Machine-learning estimates, not calculations

4H-SiC, N-on-C substitution immediately neighbouring one Cl atom in place of a host C atom / ML-estimated HSE06 / binding energy (positive if they attract) (Cl_C(-1) + N_C(+1) → Cl_C–N_C(0)): 0.79 eV